Estimates, from a fitted model

For each compound: ML-estimated lattice constant a [angstroms]; ML-estimated characteristic Debye temperature [K]; ML-estimated enthalpy of formation [eV per atom]; ML-estimated bulk modulus [GPa]
Tm5Pt24 (space group I-43m, no. 217) | 5.80 260 -0.60 208
Ag4GeS3 (space group P4/ncc, no. 130) | 8.0 180 -0.21 47.9
Pb2Bi2O7 (space group Fd-3m, no. 227) | 11.5 310 -1.12 141
Er0.02Gd0.8Yb0.18Tl0.5Na0.5F4 (space group P-6) | 7.7 300 -3.76 74
CdIn1.9Bi0.1S4 (space group Fd-3m, no. 227) | 11.5 240 -0.77 77
Zr2Cu12As7 (space group P-6, no. 174) | 9.5 280 -0.30 109
Cs2MoF6 (space group P4_2/mnm, no. 136) | 7.1 190 -2.94 20.1
EuFe0.576Co1.344As2 (space group I4/mmm, no. 139) | 3.99 250 -0.70 46.3
Pb0.4Ca0.3Sr0.3Mo0.96W0.04O4 (space group I4_1/a, no. 88) | 5.36 310 -2.31 73
Sr2MgAl (space group P6_3/mmc, no. 194) | 7.0 230 -0.17 26.3
Lu0.784Sc0.196Bi0.004Fe0.016PO4 (space group I4_1/amd, no. 141) | 7.7 510 -3.31 162
ZrV6Sn6 (space group P6/mmm, no. 191) | 5.46 410 -0.26 127
B2S2Te (space group P-3m1, no. 164) | 6.5 230 -0.33 18.2
NaFe2Rh3O8 (space group F-43m, no. 216) | 8.5 430 -1.36 172
Ba2BeCoO4 (space group Fm-3m) | 7.5 350 -2.57 94
KCuN2 (space group P4_2/mmc, no. 131) | 5.34 270 0.08 27.6
AsCo2O8SrV (space group R-3, no. 148) | 6.6 390 -2.06 73
Rh2.85Os0.15W (space group P6_3/mmc, no. 194) | 5.85 420 -0.23 303
Ba2CaDy2(CuO4)2 (space group I4/mmm, no. 139) | 3.98 390 -2.81 112
DyMgAgP2 (space group P-3m1, no. 164) | 4.24 310 -0.95 70
MgMnO2 (space group R-3m, no. 166) | 3.70 670 -2.58 160
SrKI3 (space group Pm-3m) | 7.0 130 -1.86 14.7
LuZn2C2 (space group P4/mbm, no. 127) | 3.67 410 -0.19 134
Co1.188Pd1.782Zn1.01N0.95O0.07 (space group Pm-3m) | 4.07 280 -0.24 175
Nb1.59Cr1.41 (space group Fd-3m, no. 227) | 5.20 410 -0.01 207
InAs0.04P0.96 (space group F-43m, no. 216) | 6.00 300 -0.35 68
Mn0.4Fe0.25In0.75Co1.4O4 (space group Fd-3m, no. 227) | 8.0 480 -1.64 189
RbBr0.85Cl0.15 (space group Fm-3m, no. 225) | 7.9 140 -2.05 14.6
CsMnMoF6 (space group Fd-3m, no. 227) | 9.5 250 -2.88 47.8
Pr3In13Pd4 (space group Pm-3n, no. 223) | 6.7 220 -0.62 75
Ce6Ni13Al4 (space group Im-3m) | 7.7 280 -0.51 107
V3.34Si0.66Ta2 (space group P6_3/mmc, no. 194) | 5.65 380 -0.26 198